Neural-network predictions for real and hypothetical materials (not simulated directly)

Q: What does ML-DFT-r2SCAN give for Ba₃ZnO₄ [I-43d] (remark: without LO-TO splitting)?
A: The highest optical phonon frequency at Γ is 513 cm⁻¹.

Q: What does ML-r2SCAN with HSE06 band edges give for Sr vacancy in SrHfSi3O9 [P-6c2] (in the growth that favours it most) (remark: further charges may be stable)?
A: The defect formation energy E^f for a mid-gap Fermi level is 1.24 eV.

Task: estimate the ML-r2SCAN+rVV10 result for NiSnP₂ [P-43m] (remark: without LO-TO splitting).
Answer: highest optical phonon frequency at Γ 351 cm⁻¹

Q: What does ML-DFT-r2SCAN give for Sr₂Zn₄GaSn₃ [P-4m2]?
A: The G-modulus is 24.7 GPa.

Q: What does ML-DFT-HSE06 give for C21H15BiO6 [R3]?
A: The predicted band gap is 4.14 eV.

Task: estimate the ML-r2SCAN+rVV10 result for Ba (110)/C54-structured TiSi₂ (111) (remark: this method failed a lab check).
Answer: interfacial work of separation 1.76 J/m²

Q: What does ML-r2SCAN+U give for Ti(TeO₃)₂ [P2₁/c] (remark: without LO-TO splitting)?
A: The highest optical phonon frequency at Γ is 855 cm⁻¹.

Q: What does ML-DFT-r2SCAN give for Zr₂MgNi₄Sn₃ [P-4m2]?
A: The plasma frequency is 3.39 eV.

Task: estimate the ML-DFT-r2SCAN result for a paraelectric tin hexathiohypodiphosphate(0 1 0) slab (from the bulk band edges).
Answer: ionization potential 6.00 eV

Task: estimate the ML-DFT-r2SCAN result for Sc₄NbSn₂BiSe₄ [P6₃/mmc].
Answer: B_0 72 GPa

Task: estimate the ML-HSE06 + spin-orbit coupling result for the Zn₀.₇₅Mg₀.₂₅S₀.₅Se₀.₅–Al₀.₇₅Ga₀.₂₅As₀.₉₃₇₅Sb₀.₀₆₂₅ heterointerface on a (001) Al₀.₃₇₅Ga₀.₆₂₅As substrate (remark: this method failed a lab check).
Answer: barrier height for holes going from Zn₀.₇₅Mg₀.₂₅S₀.₅Se₀.₅ to Al₀.₇₅Ga₀.₂₅As₀.₉₃₇₅Sb₀.₀₆₂₅ -1.22 eV

Q: What does an ML model of a learned potential give for amorphous Ti40Si31La29 oxynitride with 40% N?
A: The mass density (ρ) is 4.67 g cm⁻³.

Q: What does ML-DFT-r2SCAN give for amorphous As51Si49 oxide (remark: a learned potential made the glass)?
A: The static relative permittivity is 5.54.

Task: estimate the ML-DFT-r2SCAN result for a neutral vacant palladium site (Va_{Pd}) in Ni₂Pd₄Sn₂B [I4/mmm] (Pd-rich chemical potentials).
Answer: energy of formation 0.97 eV

Q: What does ML-DFT-r2SCAN give for Fe₅₉Zn₄₁ amorphous alloy (remark: a learned potential made the glass)?
A: The mass density (ρ) is 7.71 g cm⁻³.

Q: What does ML-DFT-PBEsol give for Sr₂Pt₇AlAs₃ [I-4m2]?
A: The G-modulus is 44.8 GPa.

Task: estimate the ML-r2SCAN+rVV10 result for a (0 0 1) slab of VSe(AsSe₄) [P2₁/c].
Answer: ionization potential 5.46 eV

Q: What does ML-r2SCAN, quasi-harmonic to first order give for indium(II) sulfide (InS) [Fmm2]?
A: The r²SCAN orientation-averaged coefficient of linear thermal expansion at 300 K is 10.7 ppm/K.

Q: What does ML-r2SCAN+rVV10 give for cubic LuNiSb (110) on top of cubic PbTe (110) (remark: this method failed a lab check)?
A: The interfacial work of separation is 1.60 J/m².

Q: What does ML-r2SCAN+D4 give for the (210) surface of Ra2SiO4 [Pnma]?
A: The γ_surf is 0.80 J/m².

Task: estimate the ML-r2SCAN+rVV10 result for a neutral vacant gallium site (Va_{Ga}) in CaGa₂Te₉Pb₅ [I422] (Ga-rich chemical potentials).
Answer: energy of formation 2.64 eV

Task: estimate the ML-DD-RSH-CAM result for an oxygen self-interstitial (Oᵢ) in Li₅CuO₄ [C2/m] (remark: further charges may be stable).
Answer: (1+/0) defect level above the top of the valence band 1.84 eV

Q: What does ML-r2SCAN+rVV10 with HSE06 band edges give for Pnma SrCaSn(100) on P-4m2 Ga2AsP(112) [zincblende (110)], fit 3?
A: The barrier height for holes going from SrCaSn to Ga₂AsP is 0.73 eV.

Q: What does ML-DFT-r2SCAN give for an amorphous SiO₂/HfO₂ stack with a layer of beryllium oxide at a cation areal density of 3.6×10¹⁴ cm⁻² (remark: a learned potential made the glass; this method failed a lab check; the HfO2 is largely crystalline)?
A: The Vth change is 0.054 V.